Estimates for ideal, clean interfaces

With surrogate r2SCAN+rVV10, we obtain for cubic K3OI(100) with an orthorhombic PdSe2(001) overlayer a work of separation (WoS) of 0.73 J/m².
With surrogate r2SCAN+rVV10, we obtain for orthorhombic Ir2Si(001) with an orthorhombic Pd7Se4(110) overlayer a work of separation (WoS) of 2.84 J/m².
With surrogate r2SCAN+rVV10, we obtain for tetragonal Ta4N5(100) with a hexagonal TaSi2(0001) overlayer a work of separation (WoS) of 2.94 J/m².
With surrogate r2SCAN+rVV10, we obtain for P63/mmc K3Sb(10-10) on I41/amd NbBO4(100) a work of separation (WoS) of 0.67 J/m².
With surrogate r2SCAN+rVV10, we obtain for orthorhombic Nb3B4(001) with an orthorhombic Nb2C(100) overlayer a work of separation (WoS) of 4.77 J/m².
With surrogate r2SCAN+rVV10, we obtain for orthorhombic BaI2(100) with an orthorhombic ZrSi2(010) overlayer (remark: this method failed a lab check: work of separation) a work of separation (WoS) of 0.66 J/m².
Calculations on tetragonal ZrGeO4(112) with an orthorhombic InOF(011) overlayer with surrogate r2SCAN+rVV10 yield a work of separation (WoS) of 1.75 J/m².
With surrogate r2SCAN+rVV10, we obtain for P6/mmm NbAu2(10-11) on I4/mcm CoSn2(101) a work of separation (WoS) of 2.21 J/m².